Output of a DFT surrogate for known or invented materials (not simulated directly)

Calculations on YMnGaRu3 (P42/nmc) with ML-r2SCAN yield a ΔEf of -0.3 eV per atom.